## H-terminated diamond(110) with a NiAs2 overlayer
ML-DFT-r2SCAN results
energy per unit interface area: 0.11 J/m^2

## InGaAs2(001) with a VB2 overlayer
ML-DFT-r2SCAN results
energy per unit interface area: 1.80 J/m^2

## c-BN(110) with a Pt7Cu overlayer
ML-DFT-r2SCAN results
energy per unit interface area: 3.70 J/m^2

## Ga2AsSb(110) with a Ni4B3 overlayer
ML-DFT-r2SCAN results
energy per unit interface area: 0.97 J/m^2

## GaN(000-1) with a Sc2Pt overlayer
ML-DFT-r2SCAN results
energy per unit interface area: -0.51 J/m^2

## YSb on c-BN(001)
ML-DFT-r2SCAN results
energy per unit interface area: 3.45 J/m^2

## Ta3B4 on CdSe(0001)
ML-DFT-r2SCAN results
energy per unit interface area: 1.39 J/m^2

## CdS(0001) with a Pd2Ge overlayer
ML-DFT-r2SCAN results
energy per unit interface area: 1.00 J/m^2

## InP(110) with a Be5Au overlayer
ML-DFT-r2SCAN results
energy per unit interface area: 0.84 J/m^2

## TiNi2Ga on ZnO(10-10)
ML-DFT-r2SCAN results
energy per unit interface area: -0.44 J/m^2

## VPt3 on AlSb(001)
ML-DFT-r2SCAN results
energy per unit interface area: -0.61 J/m^2

## Pt3Zn on AlN(0001)
ML-DFT-r2SCAN results
energy per unit interface area: 1.56 J/m^2